{"compound": "largely disordered LuTi on amorphous Al2O3", "method": "ML-r²SCAN", "remark": "a learned potential made the glass", "unrelaxed work of separation [J/m²]": 4.7}